Estimated by a model fitted to DFT

ML-HSE06 run on corundum (Al2O3), Al vacancy adjacent to the Fe_Al substitutional defect finished: binding energy in the neutral charge state = 1.02 eV
ML-predicted HSE06 run on silicon, arsenic replacing a silicon atom next to a Li_i interstitial finished: binding energy (positive if they attract) (between neutral defects) = 0.04 eV
ML-predicted HSE06 run on β-Ga2O3 in C2/m, interstitial Mn next to interstitial N finished: energy lowering upon pairing, Mn_i(+2) + N_i(+1) → Mn_i–N_i(+3) = -0.17 eV
ML-predicted HSE06 run on zinc-blende SiGe, nearest-neighbour pair of N at an interstitial site and the F interstitial, an ordered alloy finished: binding energy, neutral complex from neutral partners = 1.58 eV
ML-estimated HSE06 run on hexagonal GaN, complex of a single Cu atom replacing Ga and the Y-on-Ga substitution at nearest-neighbour separation finished: energy released by the reaction Cu_Ga(0) + Y_Ga(0) → Cu_Ga–Y_Ga(0) = 0.17 eV
ML-estimated HSE06 run on zinc-blende InP, 1NN complex of the As_In substitutional defect with H at an interstitial site finished: binding energy for As_In(0) + H_i(+1) → As_In–H_i(+1) = 1.25 eV
ML-predicted HSE06 run on C in Fd-3m, La on the C sublattice paired with substitutional O on the C site at nearest-neighbour distance finished: binding energy (positive if they attract) (La_C(0) + O_C(0) → La_C–O_C(0)) = 5.59 eV
surrogate HSE06 run on rock-salt MgO, Sc_Mg-K_i complex finished: binding energy (positive if they attract) (Sc_Mg(0) + K_i(+1) → Sc_Mg–K_i(+1)) = 0.15 eV